# Learned estimates of DFT results

Ba₇HfTi₆O₂₁ (barium hafnium titanium oxide) in R3, rhombohedral
functional: ML-DFT-r2SCAN
electron density of states mass: 4.1 m_e

Zr₃Np₃Mo₂I₂₄ (zirconium neptunium molybdenum iodide) in Cccm, orthorhombic
functional: ML-r²SCAN+U+rVV10
electron density of states mass: 6.4 m_e

neodymium iron garnet (Nd₃Fe₅O₁₂)
functional: ML-r²SCAN+U
electron density of states mass: 1.58 m_e

KRb2CaZn3Cl11 in Pccn
functional: ML-r²SCAN+rVV10
electron density of states mass: 0.46 m_e

CaCu(CO₃)₂ in P1̄, triclinic
functional: ML-DFT-r2SCAN
electron density of states mass: 15.4 m_e

Pr₂O(SeO₃)₂ in P4₂/ncm, tetragonal
functional: ML-DFT-r2SCAN
electron density of states mass: 1.94 m_e

ScPS4 in P-1
functional: ML-r²SCAN+rVV10
electron density of states mass: 2.18 m_e

Mn6SeSO12 in Cc
functional: ML-r²SCAN+U
electron density of states mass: 0.63 m_e

Ba₂MgN₂ (barium magnesium nitride) in P4mm, tetragonal
functional: ML-DFT-r2SCAN
electron density of states mass: 0.53 m_e

P14H8Br2 in C2/c
functional: ML-r²SCAN+rVV10
electron density of states mass: 1.55 m_e

TaIn3Ni2O8 in Cm
functional: ML-DFT-r2SCAN
electron density of states mass: 0.45 m_e

CsRb2Li3Si6O15 in I4
functional: ML-DFT-r2SCAN
electron density of states mass: 0.50 m_e

LiPH₂Se₂ in C2/c, monoclinic
functional: ML-r²SCAN+rVV10
electron density of states mass: 0.89 m_e

Al₂GeO₅ in P1̄, triclinic
functional: ML-DFT-r2SCAN
electron density of states mass: 0.43 m_e

La₂Pb₂O₇ (lanthanum lead oxide) in Fd3̄m, cubic
functional: ML-DFT-r2SCAN
electron density of states mass: 0.35 m_e

MnAl₂TeS₃ in P1, triclinic
functional: ML-DFT-r2SCAN
electron density of states mass: 2.40 m_e